# A fitted model's guesses for possibly hypothetical materials (not calculations)

Zn2Ge2As3P [#5], Sb-on-Ge substitution | ML-DD-RSH-CAM (remark: further charges may be stable) | (+1/0) thermodynamic transition level above the valence band edge: 1.3 eV
amorphous 22B2O3–34.1ZrO2–24.4TiO2–19.5HfO2 (mol%) | ML-r2SCAN+rVV10 (remark: a learned potential made the glass) | elastic modulus: 104 GPa
BiP2O6F [P21] | ML-r2SCAN meta-GGA | conduction-band effective mass: 1.6 m₀
TiNpNa2S4 [#1] | ML-HSE06 hybrid DFT | predicted energy gap: 1.2 eV
CoMn2Hf3 [#123] | ML-r2SCAN meta-GGA | electrical resistivity at 300 K: 22 μΩ-cm
PdFe [#38] | ML-r2SCAN meta-GGA | Drude plasma frequency: 6.2 eV
MgLi2As2 [#11] | ML-r2SCAN+rVV10 | formation energy per atom: -0.7 eV/atom
β-Al0.5In0.5GaO3/β-Ga2O3 on β-Ga2O3(−201) | an ML model of a dielectric-dependent hybrid + SOC (remark: this method failed a lab check) | conduction band offset ΔE_c (positive if lower in the first layer): -0.1 eV
Pnnm OsAs2(010)/Fm-3m CaO(100) heterointerface | ML-r2SCAN+rVV10 with HSE06 band edges | valence band offset ΔE_v (positive if lower in the substrate): 0.1 eV
monolayer MoS2/amorphous Nb0.7La0.3O2.2 interface | ML-r2SCAN with hybrid band edges (remark: a learned potential made the glass; this method failed a lab check) | conduction band offset ΔE_c (positive if lower in the semiconductor): 1.3 eV
amorphous Sb46K15Se39 | ML-r2SCAN+rVV10 (remark: a learned potential made the glass) | E_form: -0.3 eV/atom
Na2ZnHfSe4 [Cm] | ML-r2SCAN meta-GGA | ε_elec from r2SCAN: 6.4
VCaKO4 [#62] | ML-HSE06 hybrid DFT | electronic contribution to the dielectric constant: 3.0
Ti2O3Br2 [#1], (1 0 -1) surface plane | ML-r2SCAN meta-GGA | valence band maximum below the vacuum level: 7.4 eV
RuTiZn2O6 [#12], neutral O monovacancy, O-rich | ML-r2SCAN meta-GGA | defect formation enthalpy ΔH_f: 3.7 eV
β-Al0.25In0.25Ga1.5O3/β-Ga1.75In0.25O3, (001) orientation, at the in-plane lattice constant of β-Al0.25Ga1.75O3 | an ML model of a dielectric-dependent hybrid + SOC (remark: this method failed a lab check) | valence band offset ΔE_v (positive if lower in the second layer): 0.0 eV